Machine-learning estimates, not calculations

Task: estimate the ML-predicted r2SCAN result for Fe_i migration in TiO2 (space group I4_1/amd, No. 141) (anatase, net charge 0).
Answer: migration barrier 0.84 eV

Task: estimate the ML-HSE06 result for vacancy-assisted diffusion of substitutional tungsten on gallium sites in Ga2O3 (space group C2/m, No. 12) (β-phase, doubly negative).
Answer: migration barrier 2.87 eV

Task: estimate the ML-estimated r2SCAN result for Zr_i migration in AlAs (doubly positive).
Answer: migration barrier 1.81 eV

Task: estimate the ML-estimated HSE06 result for vacancy-assisted diffusion of substitutional arsenic on oxygen sites in MgO (singly negative).
Answer: migration barrier 4.84 eV